Estimates, from a fitted model

For each compound: ML-estimated Young's modulus [GPa]; ML-estimated total thermal conductivity [W/(m K)]; ML-estimated enthalpy of formation ΔH_f [eV/atom]
Ga2BaSi2 is 88 6.8 -0.39
Ce0.92La0.08C0.88 [Fm-3m] is 99 2.8 -0.49
Mn0.05Re0.95 is 438 38 -0.05
InCl3 (indium(III) chloride) is 20.0 1.7 -1.40
PAu is 64 4.8 -0.08
Si2P2O is 79 11 -1.02
GaMo5Ge2 is 296 14 -0.20
Fe3LaP2 is 192 4.6 -0.80
Ti0.28Ta0.69Pd0.0012Pt0.0288C is 492 30 -0.81
Ce4B3C4 is 154 10 -0.58
Hf2Ti2C3N [Fm-3m, no. 225] is 472 32 -1.26
InCu3 is 102 120 -0.06
Hf0.1Nb0.9N0.98 is 429 15 -1.27
Ti0.55Ta0.44V0.0075Cr0.0025C is 516 28 -0.90
Ti4Li4Si7 is 175 17 -0.52
Ti0.68Hf0.32N is 439 43 -1.84